# Predictions of a model fitted to DFT for possibly hypothetical materials

[an ML model of a learned potential] a-Si0.86Ti0.14O1.63N0.24: volumetric mass density = 2.4 g cm⁻³
[ML-r2SCAN+rVV10] monoclinic In2SnSe4 [C2/m, monoclinic]: intraband plasma frequency = 0.5 eV